{"formula": "Au₃PSe₂O₂", "sg": "Pmn2₁", "case": "at 300 K", "xc": "ML-r2SCAN meta-GGA", "percentage contribution of tunneling to thermal conductivity": 14.1}
{"formula": "Pd₂CsF₅", "sg": "Imma", "case": "at 300 K", "xc": "ML-r2SCAN meta-GGA", "percentage contribution of tunneling to thermal conductivity": 25.6}
{"formula": "Cr₄Be₃MgO₁₆", "sg": "P2/c", "case": "at 300 K", "xc": "ML-r2SCAN meta-GGA", "percentage contribution of tunneling to thermal conductivity": 22.8}
{"formula": "Zr₄Ba₄O₁₁", "sg": "Pm", "case": "at 300 K", "xc": "ML-r2SCAN meta-GGA", "percentage contribution of tunneling to thermal conductivity": 16.5}
{"formula": "Hg₄Be₈Sr₂RaSe₁₅", "sg": "R3̄m", "case": "at 300 K", "xc": "ML-r2SCAN+rVV10", "percentage contribution of tunneling to thermal conductivity": 21.8}
{"formula": "SrSeO3", "sg": "P21/m", "case": "at 300 K", "xc": "ML-r2SCAN meta-GGA", "percentage contribution of tunneling to thermal conductivity": 10.7}
{"formula": "Li₃AsSe₂S₂", "sg": "Pmn2₁", "case": "at 300 K", "xc": "ML-r2SCAN meta-GGA", "percentage contribution of tunneling to thermal conductivity": 4.7}
{"formula": "MgSiB₂O₆", "sg": "R3̄", "case": "at 300 K", "xc": "ML-r2SCAN meta-GGA", "percentage contribution of tunneling to thermal conductivity": 1.5}
{"formula": "WMoLi₂SeS₃", "sg": "P3m1", "case": "at 300 K", "xc": "ML-r2SCAN meta-GGA", "percentage contribution of tunneling to thermal conductivity": 0.9}
{"formula": "Cu2Ga2Se3S", "sg": "C2", "case": "at 300 K", "xc": "ML-r2SCAN meta-GGA", "percentage contribution of tunneling to thermal conductivity": 1.6}
{"formula": "Ag₃BS₃", "sg": "Pnma", "case": "at 300 K", "xc": "ML-r2SCAN meta-GGA", "percentage contribution of tunneling to thermal conductivity": 39.2}
{"formula": "Ti₃Tb₄O₁₂", "sg": "R3̄", "case": "at 300 K", "xc": "ML-r2SCAN meta-GGA", "percentage contribution of tunneling to thermal conductivity": 37.2}
{"formula": "ZnCa₂SbP", "sg": "P2₁/m", "case": "at 300 K", "xc": "ML-r2SCAN+rVV10", "percentage contribution of tunneling to thermal conductivity": 5.8}
{"formula": "SrMn₂P₄O₁₄", "sg": "P1̄", "case": "at 300 K", "xc": "ML-r2SCAN+U", "percentage contribution of tunneling to thermal conductivity": 14.4}
{"formula": "Fe₂TeO₄", "sg": "C2/m", "case": "at 300 K", "xc": "ML-r2SCAN+U", "percentage contribution of tunneling to thermal conductivity": 5.6}
{"formula": "BiCa₂Ba₂PS", "sg": "I4mm", "case": "at 300 K", "xc": "ML-r2SCAN+rVV10", "percentage contribution of tunneling to thermal conductivity": 7.4}
{"formula": "AuSO₄F", "sg": "P1̄", "case": "at 300 K", "xc": "ML-r2SCAN+U", "percentage contribution of tunneling to thermal conductivity": 7.6}
{"formula": "Na₃ScY₂O₆", "sg": "P2₁/c", "case": "at 300 K", "xc": "ML-r2SCAN meta-GGA", "percentage contribution of tunneling to thermal conductivity": 10.3}
{"formula": "K₃ScB₂O₆", "sg": "P2₁/c", "case": "at 300 K", "xc": "ML-r2SCAN meta-GGA", "percentage contribution of tunneling to thermal conductivity": 42.9}
{"formula": "InZnGd₃S₇", "sg": "P6₃", "case": "at 300 K", "xc": "ML-r2SCAN meta-GGA", "percentage contribution of tunneling to thermal conductivity": 18.6}
{"formula": "Tl₃Rb₂CsS₆", "sg": "C2/m", "case": "at 300 K", "xc": "ML-r2SCAN+rVV10", "percentage contribution of tunneling to thermal conductivity": 30.8}
{"formula": "ZnCa₂As₂", "sg": "Ibam", "case": "at 300 K", "xc": "ML-r2SCAN meta-GGA", "percentage contribution of tunneling to thermal conductivity": 9.7}
{"formula": "Pb₂ZnF₆", "sg": "P4₂/mnm", "case": "at 300 K", "xc": "ML-r2SCAN+U", "percentage contribution of tunneling to thermal conductivity": 32.3}
{"formula": "Pd₃Na₃BaKF₁₂", "sg": "P2/c", "case": "at 300 K", "xc": "ML-r2SCAN meta-GGA", "percentage contribution of tunneling to thermal conductivity": 36.6}